Estimated by a model fitted to DFT

monoclinic hafnium dioxide (P21/c), pair made of an aluminum atom occupying a hafnium lattice site and sodium in an interstitial position (Al_{Hf}–Na_{i}) by ML-predicted HSE06 -> binding energy (Al_{Hf}^{0} + Na_{i}^{+1} → (Al_{Hf}-Na_{i})^{+1}, positive = bound) 0.84 eV
wurtzite gallium(III) nitride, pair made of a rhenium atom occupying a gallium lattice site and manganese in an interstitial position (Re_{Ga}–Mn_{i}) by ML-predicted HSE06 -> binding energy (Re_{Ga}^{-1} + Mn_{i}^{0} → (Re_{Ga}-Mn_{i})^{-1}, positive = bound) 1.43 eV
zinc blende gallium(III) arsenide, pair made of a gallium-site vacancy and fluorine in an interstitial position (V_{Ga}–F_{i}) by ML-predicted HSE06 -> binding energy (Fermi energy at the conduction band edge, positive = bound) -0.51 eV
c-boron nitride, pair made of a lanthanum atom occupying a boron lattice site and a silicon atom occupying a boron lattice site (La_{B}–Si_{B}) by ML-estimated HSE06 -> binding energy (La_{B}^{0} + Si_{B}^{+1} → (La_{B}-Si_{B})^{+1}, positive = bound) 0.04 eV
4H-carborundum, pair made of a magnesium atom occupying a silicon lattice site and nitrogen in an interstitial position (Mg_{Si}–N_{i}) by ML-predicted HSE06 -> binding energy (Mg_{Si}^{-1} + N_{i}^{0} → (Mg_{Si}-N_{i})^{-1}, positive = bound) 1.82 eV
monoclinic zirconium oxide (P21/c), pair made of beryllium in an interstitial position and interstitial oxygen (Be_{i}–O_{i}) by estimated HSE06 -> binding energy (neutral pair from neutral constituents, positive = bound) 5.07 eV
monoclinic ordered Hf0.5Zr0.5O2 (Pc), pair made of a boron atom occupying a zirconium lattice site and an yttrium atom occupying a hafnium lattice site (B_{Zr}–Y_{Hf}), ordered alloy by surrogate HSE06 -> binding energy (B_{Zr}^{-3} + Y_{Hf}^{-1} → (B_{Zr}-Y_{Hf})^{-4}, positive = bound) -0.15 eV
w-aluminium nitride, pair made of an iodine atom occupying a nitrogen lattice site and vanadium in an interstitial position by ML-predicted HSE06 -> binding energy (I_{N}^{+2} + vanadium_{i}^{0} → (I_{N}-vanadium_{i})^{+2}, positive = bound) 0.64 eV
wurtzite zinc(II) oxide, pair made of a silver atom occupying a zinc lattice site and a niobium atom occupying a zinc lattice site (Ag_{Zn}–Nb_{Zn}) by ML-estimated HSE06 -> binding energy (Fermi energy at mid-gap, positive = bound) 1.51 eV